# Estimates from a network trained on simulations for real and hypothetical materials

Y₂Mg₃P₄ (space group P2/m)
functional: ML-r2SCAN meta-GGA
shear modulus: 48.6 GPa